CuAs₄O₁₁ [#2] | ML-r2SCAN | estimated Eg 1.22 eV
amorphous Hf59Al25Ti16 oxide | ML-r2SCAN+rVV10 (remark: a learned potential made the glass) | E-modulus 149 GPa
Gd/6H-SiC(0001) metal-semiconductor junction | ML-r2SCAN | interfacial energy σ 0.62 J m⁻²
CdGeAsP [#24], Tc-on-Ge substitution | ML-r2SCAN with HSE06 band edges (remark: further charges may be stable) | acceptor ionization energy (0/1-) 0.93 eV
ML GaSe supported on Sn(100) | ML-r2SCAN+rVV10 with HSE06 band edges (remark: this method failed a lab check) | n-type barrier height 0.86 eV
ScCo/Ga₂AsP(001) metal-semiconductor junction | ML-r2SCAN with HSE06 band edges (remark: this method failed a lab check) | n-type barrier height 0.74 eV
RbO_x-inserted amorphous SiO₂/HfO₂ at a cation dose of 10.9×10¹⁴ cm⁻² | ML-r2SCAN (remark: a learned potential made the glass; this method failed a lab check; the HfO2 is largely crystalline) | ΔVT -2.192 V
Fe₂VSb₂O₈ [#4], (001)-oriented surface, from the bulk band edges | ML-r2SCAN+U | ionization potential (IP) 5.26 eV